Crystal & Symmetry & Theory & Absorptive part of the interband relative permittivity at 1 eV \\
\hline
Ca$_3$Au$_4$Al$_2$ & C2/m, No. 12 & ML-r2SCAN meta-GGA & 32.3 \\